Rough figures, taken from calculations and perturbed at random

We ran approximate HSE06 on the Ca_Hf-C_O complex in baddeleyite-type HfO2 (remark: the host may rearrange around C_O–Ca_Hf(+1)) and found that its (+1/0) defect level above the top of the valence band is 3.43 eV. We ran approximate HSE06 on Ge on C's site next to S on C's site in C (Fd-3m) and found that its pairing energy for (Ge_C-S_C)^{••} from Ge_C^{×} + S_C^{••} (isolated defects minus complex) is -1.05 eV. When the V_N-C_B complex in BN (F-43m, no. 216) is calculated with approximate HSE06 (remark: C_B–v_N can rearrange into a lower defect), the (+1/0) defect level above the top of the valence band is 3.69 eV. We ran approximate HSE06 on the Ge_Al-Ge_Al complex in corundum (Al2O3) and found that its pairing energy for neutral defects (isolated defects minus complex) is 1.32 eV. We ran approximate HSE06 on N on P's site next to a vacancy of P in zinc-blende GaP (F-43m) (remark: N_P–v_P can rearrange into a lower defect; v_P can rearrange into a lower defect) and found that its pairing energy for (N_P-V_P)′ from N_P^{×} + V_P′ (isolated defects minus complex) is 0.53 eV. We ran approximate HSE06 on the O_i-O_i complex in bixbyite In2O3 (Ia-3, no. 206) and found that its (+1/0) defect level above the top of the valence band is 1.25 eV. We ran approximate r2SCAN on the Mg–vacancy pair moving on the Zn sublattice in zinc blende ZnS (-2 charge state) and found that its 3D migration barrier is 1.26 eV. When O on N's site next to Y on Al's site in wurtzite AlN (P63mc) is calculated with approximate HSE06, the pairing energy for (O_N-Y_Al)′ from O_N′ + Y_Al^{×} (isolated defects minus complex) is 0.8 eV. We ran approximate HSE06 on Ti_Zr in monoclinic ZrO2 (P2_1/c, no. 14) and found that its (0/−1) defect level above the top of the valence band is 3.94 eV. We ran approximate HSE06 on Mg on Hf's site next to Y on Zr's site in HfZrO4 (Pc) (an ordered alloy) (remark: the host may rearrange around Mg_Hf–Y_Zr(+1); the host may rearrange around Mg_Hf(+1); a lower state of Mg_Hf(+1) may be missing; the host may rearrange around Y_Zr(+1)) and found that its pairing energy for Fermi level at the host's own trapped hole's level (isolated defects minus complex) is 0.97 eV. When Au migration by the vacancy mechanism in CoSi2 (Fm-3m) (fluorite-type, on Co's site, paired with a vacancy of Co) is calculated with approximate r2SCAN, the 3D migration barrier is 2.21 eV. We ran approximate HSE06 on the P_Si-Cl_C complex in 4H-SiC and found that its pairing energy for (Cl_C-P_Si)^{•••} from Cl_C^{••} + P_Si^{•} (isolated defects minus complex) is -0.27 eV. When the H_i-F_i complex in alpha-quartz SiO2 (P3_221, no. 154) is calculated with approximate HSE06 (remark: F_i can rearrange into a lower defect), the pairing energy for neutral defects (isolated defects minus complex) is 6.13 eV. When the C_Ge-As_Ge complex in Ge-I is calculated with approximate HSE06, the pairing energy for neutral defects (isolated defects minus complex) is -0.49 eV. We ran approximate HSE06 on F on N's site next to O on N's site in wurtzite GaN (P63mc) and found that its pairing energy for (F_N-O_N)^{•••} from F_N^{••} + O_N^{•} (isolated defects minus complex) is -0.9 eV. We ran approximate HSE06 on the V_Mg-V_Mg complex in rock salt MgO (remark: v_Mg–v_Mg(0) can rearrange into a lower defect; the host may rearrange around v_Mg–v_Mg(0)) and found that its (0/−2) defect level above the top of the valence band is 0.98 eV. When the V_As-Be_Ga complex in CuAu-type In0.5Ga0.5As (ordered alloy structure) is calculated with approximate HSE06, the pairing energy for neutral defects (isolated defects minus complex) is 0.76 eV. When the Sb_Si-Pt_Si complex in diamond cubic Si is calculated with approximate HSE06 (remark: at or just beyond a band edge in HSE06), the (+2/+1) defect level above the top of the valence band is -0.37 eV. When Au migration by the interstitial mechanism in Sc2O3 (Ia-3) (bixbyite, charge -1) is calculated with approximate HSE06 (remark: In r2SCAN a form with the displaced host atom further from the guest, or the host further rearranged, lies up to 0.8 eV below the lowest compact form), the 3D migration barrier is 1.61 eV. We ran approximate r2SCAN on the Zr–vacancy pair moving on the W sublattice in bcc W and found that its 3D migration barrier is 1.88 eV. When Be on Ga's site next to Ga on Sb's site in zinc-blende GaSb (F-43m) is calculated with approximate HSE06 (remark: Ga_Sb(0) may not be converged), the pairing energy for neutral defects (isolated defects minus complex) is -0.09 eV. When the P_Te-Cl_Te complex in cubic ZnTe is calculated with approximate HSE06 (remark: the host may rearrange around Cl_Te–P_Te(-2)), the (0/−2) defect level below the bottom of the conduction band is 0.17 eV. When Co_i diffusion in wurtzite BeO (+1 charge state, unpaired electrons: 2) is calculated with approximate HSE06, the migration barrier in the (0 0 1) plane is 1.11 eV. When C_Si in beta-Si3N4 is calculated with approximate HSE06, the (+1/0) defect level above the top of the valence band is 0.6 eV.